- GaAs/Si0.5625Ge0.4375 heterostructure on Si0.95Ge0.05(110): ML-HSE06 with spin–orbit coupling (remark: this method failed a lab check) VBM of GaAs relative to Si0.5625Ge0.4375 0.06 eV
- InAs0.9375Sb0.0625/In0.375Al0.625As0.5Sb0.5 heterostructure on AlAs0.25Sb0.75(001): ML-HSE06 with spin–orbit coupling (remark: this method failed a lab check) VBM of InAs0.9375Sb0.0625 relative to In0.375Al0.625As0.5Sb0.5 0.00 eV
- GaAs/InAs heterostructure on Al0.3125Ga0.6875Sb(001): ML-HSE06 with spin–orbit coupling (remark: this method failed a lab check) VBM of GaAs relative to InAs 0.33 eV
- In0.3125Ga0.6875P/AlAs heterostructure on AlAs0.0625P0.9375(001): ML-HSE06 with spin–orbit coupling (remark: this method failed a lab check) VBM of In0.3125Ga0.6875P relative to AlAs 0.04 eV
- ZnSe0.4375Te0.5625/CdS0.5Se0.5 on InP(001): ML-HSE06 with spin–orbit coupling (remark: this method failed a lab check) VBM of ZnSe0.4375Te0.5625 relative to CdS0.5Se0.5 0.79 eV
- AlAs0.625Sb0.375/Al0.75Ga0.25As0.9375Sb0.0625 heterostructure on InP(001): ML-HSE06 with spin–orbit coupling (remark: this method failed a lab check) VBM of AlAs0.625Sb0.375 relative to Al0.75Ga0.25As0.9375Sb0.0625 0.09 eV
- InP/In0.1875Al0.8125As0.5625Sb0.4375 heterostructure on GaSb(110): ML-HSE06 with spin–orbit coupling (remark: this method failed a lab check) VBM of InP relative to In0.1875Al0.8125As0.5625Sb0.4375 -0.35 eV
- Zn0.0625Cd0.9375Te/Hg0.3125Mg0.6875Te heterostructure on In0.625Ga0.375Sb(001): ML-HSE06 with spin–orbit coupling (remark: this method failed a lab check) VBM of Zn0.0625Cd0.9375Te relative to Hg0.3125Mg0.6875Te 0.28 eV
- Ge0.96875Sn0.03125/Zn0.5625Cd0.4375S0.6875Se0.3125 heterostructure on Ge(110): ML-HSE06 with spin–orbit coupling (remark: this method failed a lab check) VBM of Ge0.96875Sn0.03125 relative to Zn0.5625Cd0.4375S0.6875Se0.3125 1.92 eV
- In0.625Ga0.375As0.5625Sb0.4375/In0.1875Ga0.8125Sb heterostructure on GaSb(001): ML-HSE06 with spin–orbit coupling (remark: this method failed a lab check) VBM of In0.625Ga0.375As0.5625Sb0.4375 relative to In0.1875Ga0.8125Sb -0.31 eV
- In0.375Ga0.625As/GaAs0.6875Sb0.3125 heterostructure on Al0.125Ga0.875Sb(001): ML-HSE06 with spin–orbit coupling (remark: this method failed a lab check) VBM of In0.375Ga0.625As relative to GaAs0.6875Sb0.3125 -0.22 eV
- GaAs0.75Sb0.25/ZnSe on MgS0.5Te0.5(110): ML-HSE06 with spin–orbit coupling (remark: this method failed a lab check) VBM of GaAs0.75Sb0.25 relative to ZnSe 1.08 eV
- AlAs0.375P0.625/In0.75Al0.25P heterostructure on InP(001): ML-HSE06 with spin–orbit coupling (remark: this method failed a lab check) VBM of AlAs0.375P0.625 relative to In0.75Al0.25P 0.02 eV
- AlP0.6875Sb0.3125/AlP heterostructure on GaAs(001): ML-HSE06 with spin–orbit coupling (remark: this method failed a lab check) VBM of AlP0.6875Sb0.3125 relative to AlP 0.77 eV
- GaAs0.4375Sb0.5625/In0.875Al0.125P heterostructure on AlAs0.8125P0.1875(001): ML-HSE06 with spin–orbit coupling (remark: this method failed a lab check) VBM of GaAs0.4375Sb0.5625 relative to In0.875Al0.125P 1.12 eV
- Zn0.8125Mg0.1875Se/GaAs heterostructure on GaAs(001): ML-HSE06 with spin–orbit coupling (remark: this method failed a lab check) VBM of Zn0.8125Mg0.1875Se relative to GaAs -1.06 eV
- Zn0.4375Cd0.5625Se/AlAs0.5625Sb0.4375 heterostructure on Zn0.875Cd0.125Se(001): ML-HSE06 with spin–orbit coupling (remark: this method failed a lab check) VBM of Zn0.4375Cd0.5625Se relative to AlAs0.5625Sb0.4375 -1.01 eV
- Al0.9375Ga0.0625As/GaP0.6875Sb0.3125 heterostructure on In0.6875Al0.3125P(001): ML-HSE06 with spin–orbit coupling (remark: this method failed a lab check) VBM of Al0.9375Ga0.0625As relative to GaP0.6875Sb0.3125 -0.70 eV
- In0.9375Ga0.0625As/AlAs0.375Sb0.625 heterostructure on InP(001): ML-HSE06 with spin–orbit coupling (remark: this method failed a lab check) VBM of In0.9375Ga0.0625As relative to AlAs0.375Sb0.625 -0.01 eV
- AlAs0.1875P0.1875Sb0.625/AlP heterostructure on GaAs0.75Sb0.25(001): ML-HSE06 with spin–orbit coupling (remark: this method failed a lab check) VBM of AlAs0.1875P0.1875Sb0.625 relative to AlP 0.98 eV
- GaAs/Al0.875Ga0.125As0.9375Sb0.0625 heterostructure on Al0.9375Ga0.0625As(001): ML-HSE06 with spin–orbit coupling (remark: this method failed a lab check) VBM of GaAs relative to Al0.875Ga0.125As0.9375Sb0.0625 0.37 eV
- In0.875Al0.125As/In0.875Ga0.125As0.5Sb0.5 on GaSb(110): ML-HSE06 with spin–orbit coupling (remark: this method failed a lab check) VBM of In0.875Al0.125As relative to In0.875Ga0.125As0.5Sb0.5 -0.52 eV
- Al0.3125Ga0.6875As/GaAs0.875Sb0.125 heterostructure on Al0.9375Ga0.0625As(001): ML-HSE06 with spin–orbit coupling (remark: this method failed a lab check) VBM of Al0.3125Ga0.6875As relative to GaAs0.875Sb0.125 -0.39 eV
- GaSb/InP0.625Sb0.375 heterostructure on InAs(110): ML-HSE06 with spin–orbit coupling (remark: this method failed a lab check) VBM of GaSb relative to InP0.625Sb0.375 0.42 eV